Compound & Symmetry & Case & Method & Result \\
\hline
Y5Co & Cmmm & (010) surface & ML-RPBE & adsorption energy of H by RPBE -0.8 eV \\
(111) cubic Tl4Nb4S13 surface & F-43m & - & ML-RPBE & adsorption energy of O by RPBE 1.3 eV \\
Mg3Hg & Pm-3m & (110) surface & an ML model of the study of adsorption in HSE06 (starting from r2SCAN's structures) & adsorption energy of Cl by HSE06 -1.9 eV \\
Re4Y6S3 & R3m & (01-18) surface & an ML model of the study of adsorption in HSE06 (starting from r2SCAN's structures) & adsorption energy of CO by HSE06 -2.7 eV \\
(11-1) monoclinic Co2Pd5 surface & C2/c & - & an ML model of the study of adsorption in HSE06+D4 (starting from r2SCAN's structures) & adsorption energy of CO by HSE06+D4 -1.8 eV \\
(110) orthorhombic ErRu3Si2 surface & Imma & - & ML-RPBE & adsorption energy of CO by RPBE -2.2 eV \\
(221) cubic Zr6IrSn surface & Pm-3 & - & ML-RPBE & adsorption energy of H by RPBE -1.0 eV \\
(111) cubic Ba2CaFe3C3 surface & Im-3m & - & an ML model of the study of adsorption in HSE06+D4 (starting from r2SCAN's structures) & adsorption energy of H2O by HSE06+D4 -1.0 eV \\
KB2O2 & Imma & (110) surface & ML-r2SCAN & adsorption energy of H by r2SCAN 0.1 eV \\
(001) monoclinic IrPt3 surface & P2_1/m & - & ML-r2SCAN & adsorption energy of CO by r2SCAN -1.7 eV \\
(100) orthorhombic HfTi2Be surface & Cmmm & - & ML-r2SCAN & adsorption energy of F by r2SCAN -2.9 eV \\
(110) tetragonal ScRh surface & P4/mmm & - & an ML model of the study of adsorption in HSE06 (starting from r2SCAN+rVV10's structures) & adsorption energy of CO by HSE06 -2.1 eV \\
(110) tetragonal CuRh surface & P4/mmm & - & ML-RPBE & adsorption energy of O by RPBE 0.7 eV \\
(20-1) monoclinic YTi5N6 surface & C2/m & - & ML-r2SCAN & adsorption energy of CO by r2SCAN -1.0 eV \\
(112) tetragonal YCuGa3 surface & I-4m2 & - & an ML model of the study of adsorption in HSE06+D4 (starting from r2SCAN's structures) & adsorption energy of S by HSE06+D4 -1.8 eV \\
(0001) rhombohedral Fe7Mn6 surface & R-3m & - & an ML model of the study of adsorption in HSE06+D4 (starting from r2SCAN+rVV10's structures) & adsorption energy of O by HSE06+D4 -1.2 eV \\
(22-3) monoclinic NaAg3P14 surface & C2 & - & ML-r2SCAN & adsorption energy of F by r2SCAN -1.0 eV \\
(0001) trigonal Hf6CO2 surface & P-31m & - & an ML model of the study of adsorption in HSE06 (starting from r2SCAN+rVV10's structures) & adsorption energy of H by HSE06 -1.1 eV \\
(110) tetragonal I2N surface & P4_2/mnm & - & an ML model of the study of adsorption in HSE06 (starting from r2SCAN's structures) & adsorption energy of CO by HSE06 -0.1 eV \\
(10-10) hexagonal ScTi5NbFe3Si4 surface & P6_3mc & - & ML-RPBE & adsorption energy of Cl by RPBE -2.5 eV \\
(11-20) rhombohedral Sr6YCr(BO3)6 surface & R-3 & - & an ML model of the study of adsorption in HSE06+D4 (starting from r2SCAN's structures) & adsorption energy of OH by HSE06+D4 0.7 eV \\
(01-14) trigonal La4YTi6N6O2 surface & P3m1 & - & an ML model of the study of adsorption in HSE06+D4 (starting from r2SCAN+rVV10's structures) & adsorption energy of CO by HSE06+D4 -3.0 eV \\
CeIr2 & Fd-3m & (111) surface & ML-RPBE & adsorption energy of CO by RPBE -2.5 eV \\
CaSc2Rh3 & P4/mmm & (001) surface & ML-r2SCAN & adsorption energy of OOH by r2SCAN 1.7 eV \\
Ca2Fe2Ge2C & C2/m & (310) surface & an ML model of the study of adsorption in HSE06 (starting from r2SCAN's structures) & adsorption energy of CO by HSE06 -1.6 eV \\
(103) tetragonal La2Au4Ge3As surface & P4mm & - & ML-RPBE & adsorption energy of S by RPBE -1.1 eV \\
(110) cubic Y7Ca surface & Fm-3m & - & ML-RPBE & adsorption energy of S by RPBE -3.7 eV \\
(210) orthorhombic PIrGe surface & Pnma & - & ML-RPBE & adsorption energy of O by RPBE 0.3 eV \\
In3Rh(BO3)4 & P-1 & (1-21) surface & an ML model of the study of adsorption in HSE06+D4 (starting from r2SCAN's structures) & adsorption energy of CO by HSE06+D4 -2.3 eV \\
(01-12) trigonal CaZn2P2 surface & P-3m1 & - & an ML model of the study of adsorption in HSE06+D4 (starting from r2SCAN+rVV10's structures) & adsorption energy of S by HSE06+D4 -0.4 eV \\
(110) tetragonal CdGeP2 surface & I-42d & - & an ML model of the study of adsorption in HSE06+D4 (starting from r2SCAN+rVV10's structures) & adsorption energy of S by HSE06+D4 -0.3 eV \\
(111) orthorhombic MnFeCo14 surface & Cmmm & - & ML-r2SCAN & adsorption energy of S by r2SCAN -2.4 eV \\